{"compound": "a-SiO₂/a-HfO₂ interface with Ti–Hg oxide interlayer (cation ratio 75:25)", "method": "ML-DFT (r2SCAN)", "remark": "a learned potential made the glass; this method failed a lab check; the HfO2 is largely crystalline", "threshold shift [V]": -0.425}
{"compound": "a-SiO₂/a-HfO₂ interface with Ti–Sc oxide interlayer (cation ratio 75:25)", "method": "ML-DFT (r2SCAN)", "remark": "a learned potential made the glass; this method failed a lab check; the HfO2 is largely crystalline", "threshold shift [V]": -0.066}
{"compound": "a-SiO₂/a-HfO₂ interface with Ba–La oxide interlayer (cation ratio 75:25)", "method": "ML-DFT (r2SCAN)", "remark": "a learned potential made the glass; this method failed a lab check; the HfO2 is largely crystalline", "threshold shift [V]": -1.213}
{"compound": "a-SiO₂/a-HfO₂ interface with Ba–Th oxide interlayer (cation ratio 50:50)", "method": "ML-DFT (r2SCAN)", "remark": "a learned potential made the glass; this method failed a lab check; the HfO2 is largely crystalline", "threshold shift [V]": -0.938}
{"compound": "a-SiO₂/a-HfO₂ interface with Lu–Y oxide interlayer (cation ratio 75:25)", "method": "ML-DFT (r2SCAN)", "remark": "a learned potential made the glass; this method failed a lab check; the HfO2 is largely crystalline", "threshold shift [V]": -0.270}
{"compound": "amorphous SiO2/HfO2 with an oxide layer of 75% Mo and 25% U", "method": "ML-DFT (r2SCAN)", "remark": "a learned potential made the glass; this method failed a lab check; the HfO2 is largely crystalline", "threshold shift [V]": -0.240}
{"compound": "a-SiO₂/a-HfO₂ interface with Ti–Rb oxide interlayer (cation ratio 75:25)", "method": "ML-DFT (r2SCAN)", "remark": "a learned potential made the glass; this method failed a lab check; the HfO2 is largely crystalline", "threshold shift [V]": -0.692}
{"compound": "a-SiO₂/a-HfO₂ interface with Sc–W oxide interlayer (cation ratio 75:25)", "method": "ML-DFT (r2SCAN)", "remark": "a learned potential made the glass; this method failed a lab check; the HfO2 is largely crystalline", "threshold shift [V]": -0.123}